These calculated values have been blurred a little, so none is exact

approximate HSE06 predicts that a complex of Ca on the Y site and a H atom at an interstitial site in bixbyite Y2O3 has a location of ε(0/-2) above the valence band edge of 3.74 eV.
approximate HSE06 gives a complex of an Al_Si substitution and an extra, interstitial chromium atom in silicon a ε(+1/0) referenced to the valence band edge of 0.47 eV.
approximate HSE06 predicts that a nearest-neighbor pair of an extra, interstitial H atom and a Ta atom occupying a Hf site in m-HfO2 has a transition level above valence band (+2/0) of 3.48 eV.
approximate HSE06 gives Ca on Ga's site next to interstitial Li in beta-Ga2O3 an energy of the +1/0 transition above the valence band top of 0.42 eV.
approximate HSE06 gives C on Ga's site next to interstitial H in wurtzite GaN a transition level above valence band (+2/0) of 2.52 eV.